Machine-learning estimates, not calculations

Formula & Theory & Remark & Ideal work of separation [J/m^2] \\
\hline
tetragonal CoPt(001) deposited on hexagonal Pm(0001) & ML-r2SCAN+rVV10 & - & 4.35 \\
cubic TmMg(110) deposited on ferroelectric orthorhombic ZrO2(210) & ML-r2SCAN+rVV10 & this method failed a lab check: work of separation & 1.99 \\
Cmcm ZrSi2(010) on F-43m ZnS(100) & ML-r2SCAN+rVV10 & this method failed a lab check: work of separation & 2.05 \\
Pnnm FeSe2(101) on Ibam SiSe2(110) & ML-r2SCAN+rVV10 & - & 0.35 \\
YPO4(100) with a Cd(0001) overlayer & ML-r2SCAN+rVV10 & this method failed a lab check: a work of adhesion's change between two substrates & 0.44 \\
ε-GaSe(0001) deposited on cubic Li2Se(111) & ML-r2SCAN+rVV10 & - & 0.23 \\
cubic Co2MnSi(111) deposited on rhombohedral TlSbTe2(0001) & ML-r2SCAN+rVV10 & this method failed a lab check: work of separation & 1.55 \\
I4/mmm NbGa3(001) on P63/mcm Ti5Si3(10-10) & ML-r2SCAN+rVV10 & - & 3.61 \\